# Output of a DFT surrogate (not simulated directly)

monoclinic Sr$_3$GaV$_2$O$_9$ (space group #5)
functional: ML-r2SCAN+U and HSE06
high-frequency dielectric constant ε$_∞$: 4.99

monoclinic RbInTeSe (space group #11)
functional: ML-r2SCAN+rVV10
predicted electronic band gap: 1.70 eV

monolayer GaTe on Bi(0001)
functional: ML-r2SCAN+rVV10 with HSE06 band edges
remark: this method failed a lab check
φ$_{Bn}$: 0.44 eV

Sc6Mn3Zn2Ga16Ni9 (space group P-42m)
functional: ML-DFT (r2SCAN)
ħω_p: 2.82 eV

monoclinic TlGaBi$_5$PS$_8$ (space group #9)
functional: ML-DFT (r2SCAN)
shear modulus μ: 12.7 GPa

rhombohedral Zn$_2$La$_2$Rh$_3$ (space group #166)
functional: ML-DFT (r2SCAN)
bulk modulus K: 100 GPa

rhombohedral zinc metagermanate (ZnGeO$_3$) (space group #161), substitutional fluorine on the oxygen site (FO)
functional: ML-hybrid DFT (HSE06)
remark: further charges may be stable
(+/0) donor level above the valence band: 3.69 eV

monoclinic ordered LiAlTe$_{0.5}$Se$_{1.5}$ (space group #5)
functional: an ML model of an optimally tuned hybrid with spin-orbit coupling
predicted electronic band gap: 4.28 eV

Sr2ZnSiS5 (space group P4/nmm), neutral S vacancy, S-rich
functional: ML-DFT (r2SCAN)
energy of formation: 2.40 eV

Ti$_3$C$_2$Cl$_2$/ML PdSe$_2$ junction
functional: ML-r2SCAN+rVV10 with HSE06 band edges
remark: this method failed a lab check
φ$_{Bn}$: 0.92 eV

orthorhombic GeSe(100)/tetragonal Ba$_2$ZnN$_2$(001) interface
functional: ML-r2SCAN+rVV10 with HSE06 band edges
valence band offset (GeSe relative to Ba$_2$ZnN$_2$): -0.86 eV

schafarzikite-type zinc antimonite, hydrogen interstitial ($\mathrm{H_{i}}$), at the chemical potential limit most favorable to the defect
functional: ML-r2SCAN with HSE06 band edges
remark: further charges may be stable
defect formation energy E^f for a mid-gap Fermi level: 0.65 eV

orthorhombic SrHgSnS$_4$ (space group #40), S_Sr + Sr_S antisite pair, charge: 0
functional: ML-r2SCAN+rVV10
close anti-site pair energy: 3.81 eV

cubic magnesium dioxide (MgO$_2$) (space group #205)
functional: ML-DFT (r2SCAN)
mean linear CTE at 300 K: 8.7 ×10⁻⁶ K⁻¹

Lu16O15Se8S (space group Cm)
functional: ML-DD-r2SCANH with spin-orbit coupling
predicted electronic band gap: 3.49 eV

triclinic La$_3$ScAl$_{19}$Ni$_3$Pt$_3$ (space group #1)
functional: ML-DFT (r2SCAN)
ħω_p: 3.23 eV

rhombohedral Ti$_{12}$Hf$_{16}$C$_{19}$ (space group #160)
functional: ML-DFT (r2SCAN)
shear modulus μ: 130 GPa

YH2 on 6H-SiC(000-1)
functional: ML-DFT (r2SCAN)
interfacial energy σ: 1.64 J m⁻²

Nb$_2$O$_5$-TiO$_2$-ZnO glass (27.4 mol% Nb$_2$O$_5$ and 26.8 mol% ZnO, balance TiO$_2$)
functional: ML-r2SCAN with HSE06's shift
remark: a learned potential made the glass; this method failed a lab check
predicted Tauc band gap: 4.12 eV

RaSrLi6Tc2As3N3 (space group P-1), temperature: 300
functional: ML-DFT (r2SCAN)
directionally averaged lattice thermal conductivity κ$_l$ at 300 K for a monoisotopic composition (Peierls–Boltzmann equation, r2SCAN): 2.74 W/(m·K)

tetragonal BaAg$_2$O$_4$ (space group #128)
functional: ML-DFT (r2SCAN)
bulk modulus K: 60 GPa

amorphous Si53Bi47 oxide
functional: ML-r2SCAN+rVV10
remark: a learned potential made the glass
density: 5.67 g/cc

SiO$_2$-TiO$_2$-Y$_2$O$_3$-ZrO$_2$ glass (37.5 mol% TiO$_2$, 7.3 mol% ZrO$_2$ and 4.2 mol% Y$_2$O$_3$, balance SiO$_2$)
functional: ML-r2SCAN+rVV10
remark: a learned potential made the glass
Young modulus: 80 GPa

cubic ordered Cd$_{0.875}$Zn$_{0.125}$Te (space group #216), substitutional palladium on the tellurium site (PdTe)
functional: an ML model of the study of a defect (r2SCAN+rVV10, against HSE06's band edges, with one trapped carrier's self-interaction removed)
remark: further charges may be stable
defect formation energy at mid-gap under the most favorable growth conditions: 2.08 eV